Estimates for ideal, clean interfaces

Q: What does ML-r2SCAN+rVV10 give for Fm-3m Co2MnSi(111) on Pm-3m HoTl(111)?
A: The work of separation is 3.41 J/m².

Task: estimate the ML-r2SCAN+rVV10 result for a film of cubic CdF₂(111) on fluorite ThO₂(111).
Answer: work of separation 1.94 J/m²

Q: What does ML-r2SCAN+rVV10 give for NiAl(110)/NbSi₂(112̄1) (remark: this method has passed no lab check, and failed one on pairs that react)?
A: The work of separation is 3.09 J/m².

Q: What does ML-r2SCAN+rVV10 give for a film of cubic HoTl(111) on cubic VH₂(111)?
A: The work of separation is 1.93 J/m².

Q: What does ML-r2SCAN+rVV10 give for P63/mmc ZrNi3(0001) on F-43m InSb(110) (remark: this method failed a lab check: work of separation)?
A: The work of separation is 2.17 J/m².

Task: estimate the ML-r2SCAN+rVV10 result for a film of monoclinic Pd₇Se₂(101̄) on orthorhombic SrRuO₃(010).
Answer: work of separation 1.97 J/m²

Task: estimate the ML-r2SCAN+rVV10 result for P4/mmm BaNb4O6(100) on Pm-3m MgAu(100).
Answer: work of separation 1.96 J/m²

Q: What does ML-r2SCAN+rVV10 give for a film of orthorhombic TiGe₂(010) on TaN(101̄0) [P6̄2m]?
A: The work of separation is 3.08 J/m².

Task: estimate the ML-r2SCAN+rVV10 result for a film of C40 TaGe₂(0001) on C15 ScNi₂(111).
Answer: work of separation 4.26 J/m²

Q: What does ML-r2SCAN+rVV10 give for a film of fcc Cu(100) on MAX-phase Ti₂AlN(0001)?
A: The work of separation is 4.56 J/m².

Q: What does ML-r2SCAN+rVV10 give for a film of trigonal Ti₆O(0001) on cubic YZn(100)?
A: The work of separation is 3.37 J/m².

Task: estimate the ML-r2SCAN+rVV10 result for a film of tetragonal Sn(100) on tetragonal InGaP₂(112) [zincblende (110)] (remark: this method failed a lab check: work of separation).
Answer: work of separation 0.79 J/m²

Q: What does ML-r2SCAN+rVV10 give for a film of orthorhombic ZrPtGe(001) on trigonal La₂O₂S(0001) (remark: this method failed a lab check: work of separation)?
A: The work of separation is 1.82 J/m².

Q: What does ML-r2SCAN+rVV10 give for a film of 1T'-MoTe₂(001) on D03 LaMg₃(100)?
A: The work of separation is 1.4 J/m².

Task: estimate the ML-r2SCAN+rVV10 result for a film of body-centered tetragonal In(110) on CrB-type NiB(111).
Answer: work of separation 1.56 J/m²

Q: What does ML-r2SCAN+rVV10 give for a film of orthorhombic ScAlN₂(010) [wurtzite (10-10)] on rhombohedral AlF₃(0001)?
A: The work of separation is 1.91 J/m².